## Ti5Mo4Al2B4C5 (P63/mmc)
ML-r2SCAN results
estimated band gap: 0.00 eV

## Co2SO3H2 (Pnma)
ML-r2SCAN results
estimated band gap: 1.20 eV

## C14H10BrNO2 (Cc)
ML-r²SCAN+rVV10 results
estimated band gap: 2.79 eV

## KScO2 (P63/mmc)
ML-TASK results
estimated band gap: 5.37 eV